# Neural-network predictions for known or invented materials (not calculations)

F2I4K2U (C2/m, no. 12); ML-HSE06; estimated bandgap 2.74 eV